Machine-learning estimates, not calculations

* P63/mmc Pm(0001) on C2/c Ta2O5(100): ML-predicted r²SCAN+rVV10 (remark: this method failed a lab check: work of separation) ideal work of separation 1.91 J m⁻²